According to ML-DFT (r2SCAN), Ca11Os4 (#225) has a bulk elastic modulus of 40.0 GPa.